Estimated by a model fitted to DFT

HfO2 in Pca21, Y on the Hf sublattice adjacent to Li substituting for Hf
functional: ML-predicted HSE06
remark: shallow levels aren't counted
thermodynamic charge transition level (-2/-4) from the valence band: 2.01 eV

4H-SiC, Bi on Si's site next to Cl on C's site
functional: ML-estimated HSE06
pair binding energy for a Fermi level at mid-gap: 0.54 eV